ZrSi2O6 (space group C2/c) (300 K) was studied in ML-DFT-r2SCAN, where its tunnelling percent of conductivity equals 4.4.